README: all listed values are machine-learned estimates of what the stated method would give and should not be cited as calculations or measurements. Some random noise has been added.

With exchange and correlation described by ML-HSE06, the pairwise binding energy for Cu on the Be sublattice with substitutional Bi on the Be site as its nearest neighbour in wurtzite BeO (remark: all defects neutral) is 6.7 eV.
Property: binding energy (neutral pair relative to its separate neutral parts, positive if bound); system: Li at a site normally held by In adjacent to the P monovacancy in InP; ML-HSE06 value: 2.5 eV.
The ML-HSE06 data give the binding energy for C at a site normally held by S and an adsorbed Fe atom on neighbouring sites in monolayer WS2 (remark: all defects neutral) as 2.7 eV.
With ML-HSE06, the defect-defect binding energy for the Ta interstitial trapped at a single O vacancy in SnO2 (P42/mnm) (remark: all defects neutral) is 0.7 eV.
The short answer is that the ML-HSE06 defect-pair binding energy (all species neutral, positive for attraction) for one Ta atom adsorbed on the sheet next to the Fe adatom in monolayer WSe2 is 1.0 eV.
With exchange and correlation described by ML-HSE06, the pair stabilization energy (energy saved by combining two neutral defects into a neutral complex) for an interstitial Ru atom captured by an empty In lattice site in In0.5Ga0.5As, with In and Ga in alternate (001) planes (the real alloy is mostly random) is about 3.3 eV.
With exchange and correlation described by ML-HSE06, the complex binding energy (sum of the two neutral formation energies minus that of the neutral pair) for the 1NN complex of a single P atom replacing Ti with a single O vacancy in anatase TiO2 is -0.67 eV.
With ML-HSE06, the binding energy (separated minus paired, all defects neutral) for substitutional Ni on the B site as a nearest neighbour of Hf at an interstitial site in BN (F-43m) is about 5.0 eV.
What does ML-HSE06 give for the binding energy (drop in energy from two distant neutral defects to one neutral pair) of CeO2 with the Zn interstitial sitting right next to the P-on-O substitution? 2.6 eV.
With exchange and correlation described by ML-HSE06, the binding energy for a complex of a single Ti interstitial and Bi occupying one Ce site at nearest-neighbour separation in fluorite CeO2 (remark: all defects neutral) is 1.5 eV.
The pairing energy (isolated neutral defects minus neutral pair, positive if bound) for the Bi_C substitutional defect adjacent to a single Be atom replacing Si in SiC (F-43m), according to ML-HSE06, is 3.7 eV.
ML-HSE06 puts the pair stabilization energy (energy saved by combining two neutral defects into a neutral complex) for an empty F lattice site as a nearest neighbour of vanadium at an interstitial site in CaF2 (Fm-3m) at about 0.79 eV.
